# Values estimated by a neural network for possibly hypothetical materials (not first-principles results)

the BiCuTi (100) surface (space group No. 216) (from the bulk band edges) was studied in ML-HSE06, where its E_vac − E_VBM equals 4.24 eV.
GaMgSbSe (space group No. 160) was studied in ML-r2SCAN+rVV10, where its shear modulus G equals 25.1 GPa.
Within ML-r2SCAN, LaAgCdAs2 (space group P3m1) is found to have a m_h of 0.324 m₀.
Ni2BaS3 (space group No. 92) was studied in ML-r2SCAN+rVV10, where its directionally averaged lattice thermal conductivity κ_l at room temperature for a monoisotopic composition (Peierls–Boltzmann equation, r2SCAN) equals 1.56 W/m-K.
GaInLi4TeS4 (space group No. 2) was studied in ML-r2SCAN+rVV10, where its CBM effective mass equals 0.48 m₀.
Sr and Nb on each other's sites in SrNb4Se8 (space group I4/m) (charge: 0) was studied in ML-r2SCAN+rVV10, where its formation energy of a close antisite pair equals 3.45 eV.
strontium metaniobate (SrNb2O6) (space group No. 55) was studied in ML-HSE06 (remark: without LO-TO splitting), where its highest optical phonon frequency at Γ equals 894 1/cm.
R-3m LiCoO2(10-14) on Pm-3m HfRu(110) was studied in ML-r2SCAN+rVV10 (remark: this method failed a lab check), where its work of separation W_sep equals 3.12 J m-2.
the amorphous SiO2/HfO2 interface modified by an oxide layer of 50 at.% Pb and 50 at.% Li on a cation basis was studied in ML-r2SCAN (remark: a learned potential made the glass; this method failed a lab check; the HfO2 is largely crystalline), where its shift in threshold voltage equals -1.012 V.
Within ML-r2SCAN+rVV10, amorphous Bi21.6B18.4O60 (remark: a learned potential made the glass) is found to have a ρ of 6.71 g/cm^3.
Within ML-r2SCAN+rVV10 with HSE06 band edges, S on the Ca site (S(Ca)) in MgCaS2 (space group No. 123) (growth conditions most conducive to defect formation) (remark: further charges may be stable) is found to have a defect formation energy E^f for a mid-gap Fermi level of 1.64 eV.
the NbTaNa2O4 (210) surface (space group No. 51) was studied in ML-r2SCAN, where its surface energy per unit area equals 1.51 J m-2.